Surrogate-model predictions

crystal & theory & remark & result \\
\hline
Pnma CaTiO3(100) on F-43m ScPtSb(110) & surrogate r2SCAN+rVV10 & - & work of separation (WoS) 1.2 J/m2 \\
Pd$_3$S (001)/Sc$_3$InN (100) & surrogate r2SCAN+rVV10 & - & work of separation (WoS) 3.36 J/m2 \\
P4/nmm BiOBr(001) on Fd-3m Ge(110) & surrogate r2SCAN+rVV10 & - & work of separation (WoS) 0.28 J/m2 \\
ZrB$_{12}$ (100)/Cs$_2$PbCl$_6$ (100) & surrogate r2SCAN+rVV10 & this method failed a lab check: work of separation & work of separation (WoS) 0.55 J/m2 \\
Fd-3m MgIn2S4(100) on P4/nmm WO3(001) & surrogate r2SCAN+rVV10 & - & work of separation (WoS) 0.94 J/m2 \\
CuPd (110) coating on LiAlO$_2$ (100) & surrogate r2SCAN+rVV10 & this method failed a lab check: a work of adhesion's change between two substrates & interfacial cleavage energy 0.76 J/m2 \\
cubic GaN (100)/AlSb (110) & surrogate r2SCAN+rVV10 & - & work of separation (WoS) 2.8 J/m2 \\
P6222 TaGe2(0001) on F-43m InP(111)B & surrogate r2SCAN+rVV10 & this method failed a lab check: work of separation & work of separation (WoS) 1.82 J/m2 \\
TiO (001)/Au (100) & surrogate r2SCAN+rVV10 & - & work of separation (WoS) 2.35 J/m2 \\
Mo (100)/Rh (111) & surrogate r2SCAN+rVV10 & - & work of separation (WoS) 5.29 J/m2 \\
Ta$_3$B$_2$ (110)/Nb$_4$N$_5$ (100) & surrogate r2SCAN+rVV10 & - & work of separation (WoS) 3.89 J/m2 \\
CaAg (001)/BaZnF$_4$ (110) & surrogate r2SCAN+rVV10 & this method failed a lab check: work of separation & work of separation (WoS) 1.53 J/m2 \\
Imma BaAg2(011) on I41md TaAs(001) & surrogate r2SCAN+rVV10 & - & work of separation (WoS) 1.8 J/m2 \\
ErAs (100)/BaSnO$_3$ (110) & surrogate r2SCAN+rVV10 & this method failed a lab check: work of separation & work of separation (WoS) 1.41 J/m2 \\
TaS$_2$ (0001)/ZrTe (10$\bar{1}$0) & surrogate r2SCAN+rVV10 & - & work of separation (WoS) 0.36 J/m2 \\
AgAlS$_2$ (101)/BaSnO$_3$ (100) & surrogate r2SCAN+rVV10 & - & work of separation (WoS) 1.48 J/m2 \\
ThN (100)/MoN (10$\bar{1}$0) & surrogate r2SCAN+rVV10 & - & work of separation (WoS) 3.05 J/m2 \\
Na (110)/Mo$_2$C (010) & surrogate r2SCAN+rVV10 & - & work of separation (WoS) 1.77 J/m2 \\
ZnAs (010)/LaGaO$_3$ (100) & surrogate r2SCAN+rVV10 & - & work of separation (WoS) 1.08 J/m2 \\
YPt$_3$ (100)/VNi$_3$ (001) & surrogate r2SCAN+rVV10 & - & work of separation (WoS) 5.52 J/m2 \\
bcc W (100)/Nb$_3$Te (110) & surrogate r2SCAN+rVV10 & - & work of separation (WoS) 6.09 J/m2 \\
Im-3m Fe(110) on P4/mmm TiAlN2(001) [rock salt (100)] & surrogate r2SCAN+rVV10 & - & work of separation (WoS) 2.99 J/m2 \\
ZrSi (010)/Ba$_2$ZnN$_2$ (001) & surrogate r2SCAN+rVV10 & this method failed a lab check: work of separation & work of separation (WoS) 1.09 J/m2 \\
NbC (100)/NdSe (100) & surrogate r2SCAN+rVV10 & - & work of separation (WoS) 1.35 J/m2 \\